Rough figures, taken from calculations and perturbed at random.

The approximate r2SCAN with HSE06 band edges result for the p-type Schottky barrier of a ScNi2Ga contact to SiGe (110) (remark: this method failed its lab check) is about 0.23 eV.
With the approximate DFT-HSE06 functional, the metastable charge-state transition level (2-/-) under the CBM for the (H(i)–H(i)) defect complex in HZO (HfZrO4) (Pc, no. 7, chemically ordered alloy) works out to about 3.39 eV.
Next is the Ga3PO7 (11-20)/beryllium oxide (11-20) interface, where approximate r2SCAN+rVV10 with HSE06 band edges puts the VBO (Ga3PO7 − BeO) at about -0.6 eV.
Method: approximate DFT-r2SCAN; property: vacancy formation energy E_f; structure: the Zr–vacancy pair moving on the Rh sublattice in rhodium (Rh) (Fm-3m, no. 225, fcc); value: about 2.27 eV.
